tetragonal V8W in I4/mmm, (103) facet; ML-RPBE; DFT-RPBE adsorption energy E_ads of O: -2.56 eV
InIrBr6 in C2; ML-r2SCAN+rVV10; electron band mass: 1.96 mₑ